# Values estimated by a neural network (not calculations)

| formula | space group | method | longitudinal sound velocity [km/s] |
|---|---|---|---|
| Rh3Ir5Cr10Sc2 | Pm-3m, no. 221 | ML-r2SCAN | 5.22 |